Within ML-DFT-r2SCAN, RuNi23Fe8 [P4/mmm] is found to have a predicted energy band gap of 0.0 eV.
MoCoSr2O6 [C2/m] was studied in ML-r²SCAN+U, where its predicted energy band gap equals 1.9 eV.
Cr5Sr2As [Fmmm] was studied in ML-DFT-r2SCAN, where its predicted energy band gap equals 0.0 eV.
Within ML-r²SCAN+rVV10, BaTlF5 [Pbcm] is found to have a predicted energy band gap of 3.5 eV.
Within ML-r²SCAN+rVV10, Si3BP5 [C2/m] is found to have a predicted energy band gap of 0.3 eV.
IrRhCaGe2 [I-4m2] was studied in ML-DFT-r2SCAN, where its predicted energy band gap equals 0.0 eV.
Within ML-DFT-r2SCAN, PdRuLiSb [P4/nmm] is found to have a predicted energy band gap of 0.0 eV.
Ir2I3N3F10 [Cc] was studied in ML-r²SCAN+rVV10, where its predicted energy band gap equals 0.9 eV.
Within ML-r²SCAN+rVV10, CdY2Se4 [Pnma] is found to have a predicted energy band gap of 2.1 eV.
SrCaGeS4 [P-1] was studied in ML-DFT-r2SCAN, where its predicted energy band gap equals 2.8 eV.
Ag12Ge2BiAsN2 [Pmma] was studied in ML-DFT-r2SCAN, where its predicted energy band gap equals 0.0 eV.
Within ML-r²SCAN+D4, IrZrBa2O6 [Cm] is found to have a predicted energy band gap of 0.0 eV.
Ce10Mn7V4BiO36 [R3m] was studied in ML-r²SCAN+U, where its predicted energy band gap equals 0.1 eV.
MgCa6La2 [I-4m2] was studied in ML-DFT-r2SCAN, where its predicted energy band gap equals 0.0 eV.
LiMg4ScAs4O16 [P-1] was studied in ML-DFT-r2SCAN, where its predicted energy band gap equals 4.4 eV.
Sn2SbSe2 [C2/m] was studied in ML-r²SCAN+rVV10, where its predicted energy band gap equals 0.0 eV.
CoBa4O6 [R-3c] was studied in ML-DFT-r2SCAN, where its predicted energy band gap equals 0.5 eV.
Within ML-r²SCAN+rVV10, TaTe4Pb2Se2 [P2/c] is found to have a predicted energy band gap of 0.0 eV.
Within ML-r²SCAN+rVV10, NaBaGaF6 [P-31c] is found to have a predicted energy band gap of 7.2 eV.
Within ML-DFT-r2SCAN, Nb8SnCa7F48 [P1] is found to have a predicted energy band gap of 0.6 eV.
ZrLi6K2Te4Se2 [R-3] was studied in ML-r²SCAN+rVV10, where its predicted energy band gap equals 1.5 eV.
Within ML-r²SCAN+U, SnCoF7 [R-3] is found to have a predicted energy band gap of 2.5 eV.
Within ML-r²SCAN+rVV10, C14H18N2O5 [P-31m] is found to have a predicted energy band gap of 3.1 eV.
Within ML-r²SCAN+rVV10, Y6Sb3Ni2O [C2/m] is found to have a predicted energy band gap of 0.0 eV.